Estimates, from a fitted model

# ML-estimated θ_D [K]; ML-estimated atomic volume [Å³]
AgCuIn1.96Ga0.04Se4 195, 25.7
TbFeC2 471, 12.39
SrAs<sub>2</sub>Pb<sub>2</sub> (I4/mmm) 186, 29.1
Ta<sub>5</sub>Ge<sub>3</sub> 346, 16.50
PtSnBa 187, 27.8
YV2O20 271, 16.04
Cr<sub>6</sub>SiS<sub>5</sub> 380, 15.08
Cs<sub>8</sub>Si<sub>44</sub> (Pm-3n) 408, 21.6
BC<sub>2</sub> 968, 8.56
Fe<sub>4</sub>SrGe<sub>12</sub> (Im-3) 369, 16.55
SnAgCe 232, 25.7
Mn<sub>2</sub>SO<sub>4</sub> 401, 12.95
Bi<sub>2</sub>Cu<sub>2</sub>GaS<sub>2</sub>O<sub>4</sub> 265, 15.25
AlPS 498, 16.97
Pt<sub>2</sub>CsSe<sub>3</sub> 129, 27.9
RhScSb<sub>3</sub> 267, 22.1
LaGe<sub>2</sub>Os<sub>2</sub> 270, 18.61
Ni2Mo 457, 12.23
Mg<sub>3</sub>As<sub>3</sub>P 336, 21.4
Na<sub>0.88</sub>Nb<sub>3</sub>O<sub>0.32</sub>N<sub>3.68</sub> 506, 11.23
Ti<sub>3</sub>Ga<sub>0.36</sub>Si<sub>0.64</sub> 462, 16.17
BaP<sub>12</sub>Rh<sub>4</sub> (Im-3) 478, 16.16
Ba<sub>0.94</sub>Sr<sub>0.06</sub>S<sub>2</sub> 211, 28.8
PbSiTi (P2<sub>1</sub>3) 302, 18.83
Dy7.16IrCd5.84 (P63/mmc) 195, 25.4
CeBiSi (P-62m) 213, 26.7
SnCdS<sub>2</sub> 211, 23.2
PdGdSi (P-62m) 268, 18.95
Pb<sub>5</sub>Pt<sub>3</sub>Ca<sub>2</sub> (Cmc2<sub>1</sub>) 161, 23.8
Mo5P0.52B2.48 514, 12.00
Ni<sub>3</sub>Sr<sub>2</sub>As<sub>2</sub>O<sub>2</sub> 276, 16.30
Hg<sub>2</sub>MgSr 176, 25.5